crystal  space group  theory  result
Eu5Tc2Mo3I30  P42nm  ML-r2SCAN+U  plasma frequency 0.3 eV
Ni3TeSe2  I4mm, no. 107  ML-r²SCAN  plasma frequency 3.7 eV
Hf6Mn4Ga3B7C3  R-3, no. 148  ML-r²SCAN  plasma frequency 1.9 eV
Ta5Rh4Pt  P4/mmm  ML-r2SCAN, from the Fermi surface  mean intraband plasma frequency 6.7 eV
Zr2Zn3Cu3  Amm2, no. 38  ML-r²SCAN  plasma frequency 3.4 eV
Au10K3P3  P-62m, no. 189  ML-r²SCAN  plasma frequency 2.9 eV
La6RhGe2  R-3, no. 148  ML-r²SCAN  plasma frequency 1.7 eV
Sr2NiPt2  Immm  ML-r²SCAN  plasma frequency 3.2 eV
BaAs2  P21/m, no. 11  ML-r²SCAN  plasma frequency 0.6 eV
Ti5Co2Pt10Au3  Cm, no. 8  ML-r²SCAN  plasma frequency 2.6 eV
Pd3Au2Sn  C222, no. 21  ML-r²SCAN  plasma frequency 5.3 eV
Ca5Ge4Al  P4/mmm, no. 123  ML-r²SCAN  plasma frequency 5.4 eV
ZrPt9Sb2  P4/mmm, no. 123  ML-r²SCAN  plasma frequency 2.8 eV
SrZrSi4  I-4m2  ML-r²SCAN  plasma frequency 3.8 eV
FeRh3  I4/mmm, no. 139  ML-r²SCAN  plasma frequency 4.5 eV
Zr3Ru4In  R-3m  ML-r²SCAN  plasma frequency 3.7 eV
Ca4Ir7As6  Im-3m, no. 229  ML-r²SCAN  plasma frequency 2.5 eV
Hf6PtIn  R3m, no. 160  ML-r²SCAN  plasma frequency 2.5 eV
GdAuIn  P-62m, no. 189  ML-r²SCAN  plasma frequency 3.0 eV
FeGaSn  Fddd, no. 70  ML-r²SCAN  plasma frequency 3.6 eV
La5Si2Sb  I4/mcm, no. 140  ML-r²SCAN  plasma frequency 1.8 eV
WRuB  C2/m, no. 12  ML-r²SCAN  plasma frequency 4.6 eV
La2Zn3Sn6  Cmcm, no. 63  ML-r²SCAN  plasma frequency 2.8 eV
Mn2TiSi  P4/mmm, no. 123  ML-r²SCAN  plasma frequency 4.1 eV
CrCuP  P4/nmm, no. 129  ML-r²SCAN  plasma frequency 2.3 eV
TmIrGa  P-62m, no. 189  ML-r²SCAN  plasma frequency 3.5 eV
Ti4CrCo10Ir6Ru3  R-3m  ML-r²SCAN  plasma frequency 3.0 eV
RuIrSn8  Cm, no. 8  ML-r²SCAN  Drude plasma frequency calculated with r2SCAN 2.9 eV
ZrPdAl2  Pnma, no. 62  ML-r²SCAN  plasma frequency 1.6 eV
Y12MnGa3Co5  P-3m1, no. 164  ML-r²SCAN  plasma frequency 1.8 eV
Mn2NiGe2  Pmma, no. 51  ML-r²SCAN  plasma frequency 2.8 eV
MoSb2S  C2/m, no. 12  ML-r²SCAN  plasma frequency 2.7 eV